Machine-learning estimates, not calculations

{"compound": "romarchite (SnO)", "system": "pair made of a vacancy on the tin sublattice and a lutetium-on-tin substitution", "method": "ML-predicted HSE", "binding energy (positive if they attract) (Lu_Sn(-1) + v_Sn(-2) → Lu_Sn–v_Sn(-3)) [eV]": -0.25}
{"compound": "monoclinic HfO2", "space_group": "P21/c", "system": "Ba on Hf's site next to Cd on Hf's site", "method": "ML-estimated HSE", "binding energy (positive if they attract) (Ba_Hf(0) + Cd_Hf(-1) → Ba_Hf–Cd_Hf(-1)) [eV]": 1.33}
{"compound": "InGaZnO4", "space_group": "P2/m", "system": "Al on Ga's site next to Re on In's site, an ordered alloy", "method": "estimated HSE", "binding energy (positive if they attract) (Al_Ga(0) + Re_In(0) → Al_Ga–Re_In(0)) [eV]": -0.03}
{"compound": "beta-Si3N4", "system": "pair made of a sodium-on-silicon substitution and a magnesium-on-silicon substitution", "method": "estimated HSE", "binding energy (positive if they attract) (Fermi level at the valence band's top) [eV]": 2.02}
{"compound": "hexagonal GaN", "system": "pair made of a magnesium-on-gallium substitution and a silver-on-gallium substitution", "method": "ML-estimated HSE", "binding energy (positive if they attract) (Ag_Ga(-1) + Mg_Ga(-1) → Ag_Ga–Mg_Ga(-2)) [eV]": -0.23}
{"compound": "4H-SiC", "system": "pair made of lithium in an interstitial position and an oxygen-on-carbon substitution", "method": "surrogate HSE", "binding energy (positive if they attract) (O_C(0) + Li_i(+1) + e⁻ → O_C–Li_i(0)) [eV]": 1.43}
{"compound": "zinc-blende GaAs", "space_group": "F-43m", "system": "Be on Ga's site next to Li on Ga's site", "method": "estimated HSE", "binding energy (positive if they attract) (Be_Ga(-1) + Li_Ga(0) + h⁺ → Be_Ga–Li_Ga(0)) [eV]": 0.18}
{"compound": "diamond cubic Si", "space_group": "Fd-3m", "system": "In on Si's site next to Pd on Si's site", "method": "surrogate HSE", "remark": "shallow levels aren't counted", "transition level above valence band (0/-1) [eV]": 0.76}
{"compound": "2H-AlN", "system": "pair made of a vacancy on the aluminum sublattice and a rhenium-on-aluminum substitution", "method": "surrogate HSE", "binding energy (positive if they attract) (Re_Al(+1) + v_Al(-2) → Re_Al–v_Al(-1)) [eV]": 2.81}
{"compound": "α-Al2O3", "space_group": "R-3c, No. 167", "system": "pair made of an iron-on-aluminum substitution and an iron-on-aluminum substitution", "method": "ML-predicted HSE", "binding energy (positive if they attract) (Fe_Al(-1) + Fe_Al(0) → Fe_Al–Fe_Al(-1)) [eV]": 0.39}
{"compound": "cubic diamond (C)", "system": "pair made of substitutional antimony and substitutional aluminum", "method": "ML-estimated HSE", "binding energy (positive if they attract) (Fermi level at the conduction band's bottom) [eV]": -0.34}
{"compound": "cubic GaSb", "system": "pair made of a magnesium-on-gallium substitution and a calcium-on-gallium substitution", "method": "ML-HSE", "remark": "shallow levels aren't counted", "transition level above valence band (0/-1) [eV]": 0.05}